Surrogate-model predictions

- Ce (001) bonded to Y$_2$Si$_2$O$_7$ (110): estimated r2SCAN+rVV10 (remark: this method failed a lab check: a work of adhesion's change between two substrates) work of separation 1.3 J/m2
- Mo (110) (Im-3m)/TiS$_2$ (0001) (P-3m1): estimated r2SCAN+rVV10 (remark: this method failed a lab check: work of separation) work of separation 2.4 J/m2